- Pd4ZnIn intermetallic (space group No. 12): ML-DFT-r2SCAN plasma energy ħω_p 6.47 eV
- Sc5Al4As2PdAu (space group No. 164): ML-DFT-r2SCAN plasma energy ħω_p 2.76 eV
- BiNiIn3MnZrHf (space group No. 1): ML-DFT-r2SCAN plasma energy ħω_p 2.16 eV
- Ni2Au3Mg2 (space group Cmcm): ML-DFT-r2SCAN plasma energy ħω_p 4.60 eV
- manganese hydride (MnH2) (space group No. 225): ML-DFT-r2SCAN Drude plasma frequency calculated with r2SCAN 3.49 eV
- Sc3Ni2Cu4 (space group P-62m): ML-DFT-r2SCAN plasma energy ħω_p 4.11 eV
- strontium magnesium germanide (Sr8Mg2Ge) (space group No. 12): ML-DFT-r2SCAN plasma energy ħω_p 1.75 eV
- GaCo5Rh (space group R3): ML-DFT-r2SCAN plasma energy ħω_p 4.65 eV
- uranium cobalt gold germanide (U3Co2Au5Ge7) (space group No. 123): ML-DFT-r2SCAN plasma energy ħω_p 2.46 eV
- hafnium titanium oxide (Hf7Ti2O9) (space group No. 189): ML-r2SCAN+U plasma energy ħω_p 1.44 eV
- Y2AgZn4Ga3 (space group P-4m2): ML-DFT-r2SCAN plasma energy ħω_p 5.19 eV
- CrIr2 intermetallic (space group No. 194): ML-DFT-r2SCAN plasma energy ħω_p 4.40 eV
- SrMg11In (space group C2/m): ML-DFT-r2SCAN plasma energy ħω_p 4.51 eV
- iron cobalt nickel sulfide (Fe11Co3NiS15) (space group No. 194): ML-DFT-r2SCAN plasma energy ħω_p 1.05 eV
- La5CoCa3 (space group P63/mcm): ML-DFT-r2SCAN plasma energy ħω_p 1.86 eV
- lanthanum platinum gallium germanide (La2Pt4GaGe3) (space group No. 115): ML-DFT-r2SCAN plasma energy ħω_p 4.34 eV
- YAlCu3AgP3 (space group P4/mmm): ML-r2SCAN+rVV10 plasma energy ħω_p 3.76 eV
- Ba3Pd3Zn intermetallic (space group No. 63): ML-DFT-r2SCAN plasma energy ħω_p 2.41 eV
- Lu3Cu4Si4 (space group Immm): ML-DFT-r2SCAN plasma energy ħω_p 3.38 eV
- Ti2GeSi3 (space group No. 20): ML-DFT-r2SCAN plasma energy ħω_p 5.18 eV
- La5Ni2Zn5 intermetallic (space group No. 12): ML-DFT-r2SCAN plasma energy ħω_p 2.73 eV
- V6WRu5 intermetallic (space group No. 71): ML-DFT-r2SCAN plasma energy ħω_p 4.42 eV
- Cu2LaSb2O4Se2 (space group No. 139): ML-r2SCAN+rVV10 plasma energy ħω_p 1.95 eV
- Y6Ni5Cu intermetallic (space group No. 65): ML-DFT-r2SCAN plasma energy ħω_p 5.15 eV